# Approximate values from a learned model for real and hypothetical materials (not calculations)

With ML-r2SCAN+rVV10 with HSE06 band edges, we obtain for a C15 NdMg2 (100) contact on trigonal calcium magnesium nitride (0001) (remark: this method failed a lab check; 4f levels left out) an electron barrier of 1.51 eV. With ML-r2SCAN with HSE06 band edges, we obtain for Cd2SeTe (001) contacted by AuCu (remark: this method failed a lab check) an electron barrier of 0.11 eV. With ML-HSE06 + SOC, we obtain for the AlAs1−xSbx (x = 0.375)/AlxGa1−xSb (x = 0.4375) heterojunction, pseudomorphic on GaAs(001) (remark: this method failed a lab check) an electron barrier from the first layer into the second of 0.05 eV. Calculations on a cubic strontium manganite (111)/trigonal silica (10-10) junction with ML-r2SCAN+rVV10 (remark: this method failed a lab check) yield a work of separation of 2.92 J/m². Calculations on Ba9Ca3Mn3VN12 (space group P63/m) with ML-r2SCANh yield a formation energy of -0.91 eV/atom. With ML-HSE06, we obtain for the monoclinic Ga6Al7Sb13(10-2) surface (space group No. 10) (from the bulk band edges) an ionization potential of 4.87 eV. Calculations on Au(001) on Ta3N5(011) (pseudobrookite structure) with ML-r2SCAN+rVV10 (remark: this method failed a lab check) yield a work of separation of 1.12 J/m². Calculations on orthorhombic RbC9 (space group No. 67) with ML-r²SCAN yield a resistivity at 300 K of 9.7 μΩ cm.